Machine-learning estimates, not calculations

wurtzite AlN (space group P63mc), Hf on Al's site next to interstitial vanadium (V, which isn't a vacancy) / ML-estimated HSE06 / binding energy for (Hf_{Al}-vanadium_{i})•• from Hf_{Al}• + vanadium_{i}• (positive = bound): -0.06 eV